Estimates, from a fitted model

For each compound: ML-estimated formation enthalpy [eV per atom]; ML-estimated polycrystalline Young's modulus [gigapascals]; ML-estimated melting point [K]
Li₆BeO₄, -2.26 151 1504
V₃O, -1.10 244 1982
Cl₂H₄O₃, -0.42 13.3 197
CoW, -0.01 304 2023
zinc hydride, 0.04 39.4 417
iron dihydride, 0.00 178 897
Gd₀.₃Sm₀.₇ScO₃, -3.90 223 2366
CeZn1.45Si2Pt0.75, -0.77 152 1593
PdGa₂, -0.51 74 976
NdFe₂N₃, -0.76 185 1761
KRb2PdF5, -2.53 37.9 979
Zr₂MnO₃, -2.81 212 2151
K₂Pd₃S₇, -0.62 32.8 905
Ag₆Bi₂Mo₅As₄, -0.04 102 1109
In₂Te₁₇, -0.08 35.4 664
GeW₃, 0.00 374 2570
ZnTl, 0.04 18.7 464
Li₃O₂, -1.89 140 1392
DyAl₆, -0.27 109 1351
KBaPdF5, -2.93 43.5 1057
La2Zn2SnO7, -2.70 148 1843
KBiNb₄O₁₂, -2.60 145 1535
CdCu, -0.04 76 1021
KPb2Br5, -1.23 20.7 708
LuNi₃, -0.41 175 1632
GdN2, -1.03 203 1869
SnPRh₂, -0.61 176 1494
In₈Ag₅, -0.06 37.5 574
B₂Ga₅ (No. 127), 0.01 126 661
CdTeO4, -1.27 116 1353
Mn2PbO4, -1.79 124 1474
CBrSb, 0.47 17.4 504